Estimated by a model fitted to DFT

At the ML-estimated r2SCAN level, Lu migration by the interstitial mechanism in GeO2 [P42/mnm] (rutile, charge +1) shows a kinetic barrier to long-range diffusion of 1.48 eV. According to ML-predicted r2SCAN, Co_int, q = +1 in SiC [F-43m] (3C) has a migration enthalpy of 2.74 eV. According to estimated r2SCAN, interstitially diffusing I in the +1 charge state in ZrO2 [P21/c] (monoclinic) has a migration energy of 1.87 eV. According to surrogate r2SCAN, the Zr interstitial in charge state +2 in GaN (wurtzite) has a kinetic barrier to long-range diffusion of 1.75 eV. At the ML-estimated r2SCAN level, the +2 state of Be(i) in YOF (rhombohedral) shows a migration barrier of 1.11 eV. At the surrogate r2SCAN level, S migration by the vacancy mechanism in Y2O3 [Ia-3] (bixbyite, on O's site, paired with a vacancy of O, charge +2) shows a migration barrier of 1.94 eV. At the ML-estimated r2SCAN level, Cr migration by the interstitial mechanism in Ge [Fd-3m] (diamond-cubic, charge 0) shows an activation energy for migration of 0.57 eV. According to ML-r2SCAN, interstitial S atoms, q = -2 in BeO [P63mc] (wurtzite) has an energy barrier for diffusion (excluding formation) of 2.19 eV. According to estimated HSE06, tellurium migration by the vacancy mechanism in HfO2 [P21/c] (monoclinic, on O's site, paired with a vacancy of O, charge +2) has a diffusion barrier of 2.94 eV. According to ML-predicted r2SCAN, interstitial As with charge +5 in Al2O3 (θ-phase) has a migration enthalpy of 2.15 eV. According to ML-r2SCAN, Ge on interstitial sites in the +2 charge state in ZnTe (zinc-blende) has a hopping barrier for long-range diffusion of 0.89 eV. According to surrogate r2SCAN, P_O–V_O pair with charge +1 in ZnO [P63mc] (wurtzite) has a migration barrier of 1.76 eV. At the surrogate HSE06 level, the +1 state of vacancy-mediated As_O (V_O partner) in rutile SnO2 shows a rate-limiting migration barrier of 2.62 eV. According to ML-r2SCAN, the +2 state of Ag_i in MoS2 (bulk 2H) has a migration barrier of 0.65 eV. At the ML-estimated r2SCAN level, diffusing B interstitials [+3] in AlAs (zinc-blende) shows an energy barrier for diffusion (excluding formation) of 0.79 eV. According to ML-HSE06, migration of interstitial Te in C [Fd-3m] (diamond-cubic, charge +2) has a rate-limiting migration barrier of 5.05 eV. According to ML-predicted HSE06, interstitial N atoms in the +1 charge state in zinc-blende CdTe has a diffusion barrier of 1 eV.